Surrogate-model predictions

According to ML-HSE06, the Na_i defect and the P-on-O substitution on neighbouring sites in rutile SnO2 in P42/mnm has a pair binding energy for a Fermi level at the valence band's top of -1.47 eV.

At the ML-predicted HSE06 level, interstitial O beside Y in place of one Zr atom in monoclinic ZrO2 (remark: shallow levels aren't counted) shows a -1/-3 level, VBM-referenced of 2.65 eV.

At the ML-predicted HSE06 level, C on Hf's site next to Na on Hf's site in polar orthorhombic HfO2 in Pca21 (remark: shallow levels aren't counted) shows a -1/-3 ionization level above the VBM of 1.93 eV.

According to ML-predicted HSE06, Zn on the Al site beside Sn at an Al site in α-Al2O3 has a charge-conserving binding energy for Sn_Al(+1) + Zn_Al(+1) → Sn_Al–Zn_Al(+2) of -0.3 eV.

According to ML-r2SCAN, Ag_Si–V_Si pair in the +1 charge state in Si in Fd-3m (diamond-cubic) has a kinetic barrier to long-range diffusion of 1.31 eV.

According to ML-HSE06, a complex of Li on the Al site and substitutional Si on the N sublattice in wurtzite AlN in P63mc has a binding energy (positive if they attract) (Li_Al(-2) + Si_N(-1) → Li_Al–Si_N(-3)) of -0.98 eV.

At the ML-estimated HSE06 level, Sc on the Zn site paired with a vacant Zn site in wurtzite ZnO in P63mc shows a binding energy for E_F pinned at the valence band's top of -0.02 eV.

At the ML-predicted HSE06 level, migration of interstitial bismuth in YOF in R-3m (rhombohedral, charge -1) shows a diffusion barrier of 1.48 eV.

According to surrogate HSE06, an As atom occupying a C site next to a Co atom at an interstitial site in diamond has a binding energy (positive if they attract) (As_C(+1) + Co_i(0) → As_C–Co_i(+1)) of 0.17 eV.

According to ML-estimated HSE06, a Ga atom occupying a Si site paired with a Ti_Hf substitution in zircon-type HfSiO4 (remark: shallow levels aren't counted) has a -1/-2 ionization level above the VBM of 4.31 eV.

At the ML-predicted HSE06 level, Fe on Mg's site next to Fe on Mg's site in B1 MgO shows a stabilization energy of the pair in Fe_Mg(-1) + Fe_Mg(0) → Fe_Mg–Fe_Mg(-1) of 0.48 eV.

At the ML-estimated HSE06 level, a complex of interstitial Li and a Li interstitial in Ge-I shows a pair binding energy for a Fermi level at mid-gap of -0.24 eV.

At the estimated HSE06 level, substitutional Se on the P site next to the Ni_i defect in zinc-blende GaP shows a neutral-state association energy of 0.04 eV.

According to estimated HSE06, the Na_Hf-V_Hf pair in HfZrO4 in Pc (an ordered alloy) has a binding energy (positive if they attract) (Na_Hf(-1) + v_Hf(-1) → Na_Hf–v_Hf(-2)) of 1.32 eV.

At the ML-predicted HSE06 level, the vanadium interstitial adjacent to the Fe interstitial in beta-Ga2O3 shows an association energy (Fe_i^{×} + vanadium_i^{×} -> (Fe_i-vanadium_i)^{×}, positive = bound) of 0.47 eV.

According to ML-predicted HSE06, the zinc vacancy beside a lanthanum atom occupying a zinc site in zinc-blende ZnS has a binding energy for La_Zn(+1) + v_Zn(0) → La_Zn–v_Zn(+1) of 0.65 eV.

At the ML-predicted HSE06 level, a complex of chromium on the carbon site and a sodium atom occupying a carbon site in 3C-SiC shows a binding energy of the +3 complex of 0.57 eV.

According to surrogate HSE06, S on the N sublattice paired with Zr on the Si sublattice at nearest-neighbour distance in orthorhombic Si2N2O has a pair binding energy at total charge +1 of 0.29 eV.

According to ML-HSE06, Ni at a site normally held by La with a vacancy left by a missing La atom as its nearest neighbour in A-type La2O3 has a binding energy associated with Ni_La(-2) + v_La(-3) → Ni_La–v_La(-5) of -0.28 eV.

At the ML-estimated HSE06 level, a complex of Hf on the Zr site and an extra, interstitial Cr atom in zircon-type ZrSiO4 shows a pair binding energy (Hf_Zr(0) + Cr_i(-1) → Hf_Zr–Cr_i(-1)) of 0.49 eV.

At the ML-predicted r2SCAN level, diffusing Pd interstitials in the 0 charge state in zinc-blende CdTe shows a hopping barrier for long-range diffusion of 0.47 eV.

According to ML-estimated HSE06, the Cd_Ga-C_i complex in zinc-blende GaAs (remark: shallow levels aren't counted) has a transition level for 0/-1 relative to the VBM of 0.62 eV.

According to ML-predicted HSE06, the first-neighbour pair formed by substitutional Be on the La site and Nb occupying one La site in rhombohedral LaAlO3 has a binding energy associated with Be_La(+1) + Nb_La(+2) → Be_La–Nb_La(+3) of 0.4 eV.

According to ML-predicted HSE06, the K_Ga-Na_i complex in wurtzite GaN in P63mc has an energy gain upon K_Ga(-1) + Na_i(+1) → K_Ga–Na_i(0) of 0.91 eV.

At the surrogate HSE06 level, Zn in place of one Ti atom paired with the O vacancy in rutile TiO2 (remark: shallow levels aren't counted) shows an energy of the 0/-1 transition above the valence band top of 3.19 eV.

At the estimated HSE06 level, Y on B's site next to interstitial H in cubic BN shows a charge-neutral pair binding energy of 0.73 eV.

According to ML-estimated HSE06, a nearest-neighbor pair of interstitial Ni and a Na atom at an interstitial site in bixbyite In2O3 has a binding energy (positive if they attract) (Na_i(+1) + Ni_i(0) → Na_i–Ni_i(+1)) of 0.13 eV.

According to ML-predicted r2SCAN, Al atom at an interstitial site in the 0 charge state in ZnTe in F-43m (zinc-blende) has an energy barrier for diffusion (excluding formation) of 1.01 eV.

At the surrogate r2SCAN level, Pd(i) in the +4 charge state in bixbyite Y2O3 shows a migration enthalpy of 1.9 eV.

At the ML-HSE06 level, the C-on-Si substitution adjacent to O occupying one Ge site in SiGe, ordered as zinc blende (the real alloy is random) shows a binding energy (positive if they attract) (C_Si(0) + O_Ge(+2) → C_Si–O_Ge(+2)) of 0.58 eV.

According to estimated r2SCAN, diffusing Ga interstitials with charge +1 in SiO2 in P3221 (α-quartz) has a migration barrier of 0.37 eV.

At the ML-estimated HSE06 level, a complex of a F atom occupying an O site and Ga substituting for O in wurtzite BeO (remark: shallow levels aren't counted) shows a (+2/+1) level measured from the valence band maximum of 2.96 eV.